Properties predicted by machine learning for real and hypothetical materials (not calculations).

formula  space group  case  functional  remark  result
rhombohedral BaSr8As6  R-3  -  ML-r2SCAN+rVV10  -  electron effective mass m* 0.50 m0
tetragonal BeSnAs2  P-4m2  (001)-oriented surface, from the bulk band edges  ML-DFT-HSE06  -  ionization energy 5.00 eV
monoclinic Li3Ta3W2Fe5Ge5  C2  temperature: 300  ML-r2SCAN+rVV10  -  directionally averaged lattice thermal conductivity κ_l at 300 K for a monoisotopic composition (Peierls–Boltzmann equation, r2SCAN) 17.4 W/m·K
AgGaS2(101)/Sb2Se3(100) stack  -  -  ML-r2SCAN+rVV10  this method failed a lab check  W_sep 0.34 J/m²
Fm-3m Pd(110) on Pm-3m LaB6(111)  -  -  ML-r2SCAN+rVV10  this method failed a lab check  W_sep 3.20 J/m²
B0.49N0.39H0.12 glass (2.174 g/cc)  -  -  ML-r2SCAN+rVV10  a learned potential made the glass  elastic modulus (E) 193 GPa
Ta in W at 900 K  -  -  ML-DFT-r2SCAN  -  grain boundary segregation free energy -0.19 eV
MgO/P2O5-doped SiO2 glass (8.4 mol% MgO and 4.7 mol% P2O5)  -  -  ML-r2SCAN+rVV10  a learned potential made the glass  energy of formation -2.90 eV/atom
orthorhombic BaSiN2  Cmce  -  ML-DFT-r2SCAN  -  m_h* 1.20 m0
Li6Hf6HCl18  P1  Li and Hf on each other's sites, charge: 0  ML-DFT-r2SCAN  -  antisite pair formation energy (nearby sites) 2.42 eV
rhombohedral CdIn4P4Se  R3m  Li_{Cd}  ML-r2SCAN+rVV10 with HSE06 band edges  further charges may be stable  acceptor ionization energy (0/1-) 0.06 eV
GaO2H(100) contacted by YP(100)  -  -  ML-r2SCAN+rVV10 with HSE06 band edges  this method failed a lab check  φ_Bn 0.80 eV
Si0.54Zr0.25Ge0.21O2 glass  -  -  ML-r2SCAN+rVV10  a learned potential made the glass  energy of formation -2.85 eV/atom
triclinic LaScSiO5  P-1  -  ML-r2SCAN+U  -  ε_∞ 3.72
InGaAs (25% In)/In0.875Al0.125As0.4375P0.5625 heterostructure on In0.625Al0.375As(001)  -  -  ML-HSE06 + SOC  this method failed a lab check  ΔE_c (second layer relative to the first layer) 0.24 eV
orthorhombic CaReB4  Pbam  -  ML-r2SCANh  -  ε_∞ 19.3
Al2ZrO5  Cmcm  -  ML-DFT-r2SCAN  -  directionally averaged lattice thermal conductivity κ_l at 300 K for a monoisotopic composition (Peierls–Boltzmann equation, r2SCAN) 6.2 W/m·K
monoclinic Ga2Nb4O13  C2/m  -  ML-DFT-r2SCAN  -  E_form -2.66 eV/atom
Sb48Se35Te10Ge7 glass  -  -  an ML model of a learned potential  -  mass density (ρ) 5.51 g/cc
monoclinic Zr4FeNiAs2  Pm  -  ML-DFT-PBEsol  -  electron-phonon resistivity at 300 K 87 micro-ohm cm
CuPS  Pnma  P and Cu on each other's sites, charge: 0  ML-DFT-r2SCAN  -  antisite pair formation energy (nearby sites) 2.35 eV
trigonal GaGe4As  P3m1  -  ML-DFT-r2SCAN  -  electron effective mass m* 0.084 m0
monoclinic C4H5CuO2  C2/c  (40-1)-oriented surface, from the bulk band edges  ML-r2SCAN+rVV10  -  ionization energy 4.78 eV
orthorhombic Cs3KTiSnF12  Pbcn  -  ML-DFT-r2SCAN  -  shear modulus μ 10.5 GPa